Output of a DFT surrogate for known or invented materials (not simulated directly):

Calculations on NbS2ICl (C2/m, monoclinic) with ML-r2SCAN+rVV10 yield a conduction-band effective mass of 1.62 m₀.
Calculations on BaCdAs2O7 (P4/ncc) with ML-r²SCAN yield a conduction-band effective mass of 0.41 m₀.
With ML-r2SCAN+rVV10, we obtain for Ba3AuO4 (I4/mmm) a conduction-band effective mass of 1.24 m₀.
Calculations on Sn(SeO3)2 (R3) with ML-r2SCAN+rVV10 yield a conduction-band effective mass of 0.92 m₀.